At the ML-r2SCAN+D3 level, amorphous Ge34As15S51 (remark: a learned potential made the glass) shows a formation energy of -0.17 eV/atom.
According to ML-r2SCAN, quasi-harmonic to first order, NiScC2 in P4/nmm, no. 129 has a mean linear thermal expansion at 300 K by r2SCAN of 8.9 10⁻⁶/K.
At the ML-r2SCAN with HSE06 band edges level, iron incorporated on the mercury sublattice (FeHg) in BeHgSe2 in I-42d, no. 122 (remark: further charges may be stable) shows a transition level above valence band (0/-1) of 2.04 eV.
At the ML-r2SCAN+rVV10 level, double-layer SAsSe (remark: this method failed a lab check) shows a work of separation of 0.279 J/m².
At the ML-r2SCAN level, CuAu3In in R-3 shows a plasma frequency of 7.21 eV.
According to ML-r2SCAN+rVV10, ZnMgCs2As2 in Ibam, no. 72 has a shear modulus of 15.8 GPa.
According to ML-r2SCANh, GaTa2RaN5 in I4_1/amd, no. 141 has an energy of formation of -1.05 eV/atom.
At the ML-r2SCAN+rVV10 with HSE06 band edges level, monolayer GeS on Nb(110) (remark: this method failed a lab check) shows an electron barrier of 1.14 eV.
According to an ML model of the study of adsorption in HSE06+D4 (starting from r2SCAN+rVV10's structures), the (310) surface of CaRh4Bi12 in Im-3 has an adsorption energy of O by HSE06+D4 of 0.38 eV.
According to ML-r2SCAN with HSE06 band edges, the PdCu3–ZnO (0001) interface (remark: this method failed a lab check) has an electron barrier of 0.45 eV.
According to ML-r2SCAN, a dilute Si dopant in rhenium in P6_3/mmc, no. 194 has a heat of solution from its element of 0.02 eV.
According to ML-r2SCAN, La8YN8 in F-43m, no. 216 has an energy of formation of -1.53 eV/atom.
According to ML-r2SCAN, amorphous Mo75W25 (remark: a learned potential made the glass) has a density of 12.19 g/cm³.
At the ML-r2SCAN level, Cs6TlGaSb4 in P-1 shows an energy of formation of -0.55 eV/atom.
According to ML-r2SCAN, Zr2Sc6N7 in Fm-3m, no. 225 has a phonon-limited resistivity at 300 K of 21.0 μΩ cm.
At the ML-r2SCAN+rVV10 level, a neutral erbium vacancy (VEr) in RhEr2B3 in P6_3/mmc, no. 194 (Er-rich) shows a defect formation energy of 3.35 eV.
According to ML-r2SCAN, Hg2Mg2La in I4/mmm, no. 139 has an energy of formation of -0.42 eV/atom.
According to ML-r2SCAN+rVV10, the Nowotny–Juza LiZnP (110)/rhombohedral KYS2 (10-11) interface (remark: this method failed a lab check) has a work of separation of 0.57 J/m².
According to ML-r2SCAN, Pd2AgTe3 in P-3m1, no. 164 has an energy of formation of -0.26 eV/atom.
According to ML-r2SCAN+rVV10, GaSc3C3 in P-6m2, no. 187 has a shear modulus of 80 GPa.
According to ML-r2SCAN, a Tl3Nb/a-Al2O3 gate stack (remark: a learned potential made the glass; this method failed a lab check) has an effective work function of 3.85 eV.
According to ML-r2SCAN, the (2 0 1) GaZn6Au5 surface in Cmmm, no. 65 has a surface energy of 0.81 J/m2.
According to ML-r2SCAN with HSE06 band edges, the Cr3Ga–Si (001) interface (remark: this method failed a lab check) has an electron barrier of 0.51 eV.
According to ML-r2SCAN with HSE06's shift, amorphous Al82Zn18 oxide (remark: a learned potential made the glass; this method failed a lab check) has a predicted Tauc gap of 4.59 eV.